Machine-learning estimates for real and hypothetical materials

ML-r²SCAN with spin–orbit coupling run on Y2Cu2O2TeS (space group P4mm) finished: spin splitting of the conduction band = 0 meV
ML-r²SCAN with spin–orbit coupling run on orthorhombic BaAg2HfSe4 (space group I222) finished: spin splitting of the conduction band = 18 meV
ML-r²SCAN with spin–orbit coupling run on triclinic Tm4(Te4O10)(SO4)4 (space group P-1) finished: spin splitting of the conduction band = 0 meV
ML-r²SCAN with spin–orbit coupling run on orthorhombic CaGa2Te4 (space group Cccm) finished: spin splitting of the conduction band = 0 meV
ML-r²SCAN with spin–orbit coupling run on triclinic Mg3ScSbTe3 (space group P1) finished: spin splitting of the conduction band = 0 meV
ML-r²SCAN with spin–orbit coupling run on Ge17H13NO (space group P-1) finished: spin splitting of the conduction band = 0 meV
ML-r²SCAN with spin–orbit coupling run on monoclinic KRh(SeO4)2 (space group C2/m) finished: spin splitting of the conduction band = 0 meV
ML-r²SCAN with spin–orbit coupling run on monoclinic RbSrCuBr4 (space group P21/m) finished: spin splitting of the conduction band = 0 meV